Surrogate-model predictions

film of TbVO4 (100) [I41/amd] on ZrO2 (101) [P42/nmc]; ML-predicted r2SCAN+rVV10; work of separation 1.4 J/m²
film of MoO2 (100) [P42/mnm] on SrHg (100) [Pm-3m]; ML-predicted r2SCAN+rVV10; work of separation 2.3 J/m²